Predictions of a model fitted to DFT (not calculations).

Formula, Theory, Remark, Refractive index at 633 nm
a-Nb2O5-In2O3-SnO2 (molar ratio 66.4:15.5:18.2), ML-r²SCAN with HSE06's shift, a learned potential made the glass; this method failed a lab check, 2.120
a-SiO2-Y2O3-BaO (molar ratio 70.3:21.2:8.5), ML-r²SCAN with HSE06's shift, a learned potential made the glass; this method failed a lab check, 1.694
amorphous Al86La14 oxide, ML-r²SCAN with HSE06's shift, a learned potential made the glass; this method failed a lab check, 1.738
a-SiO2-Al2O3-SnO2 (molar ratio 41.7:19:39.3), ML-r²SCAN with HSE06's shift, a learned potential made the glass; this method failed a lab check, 1.725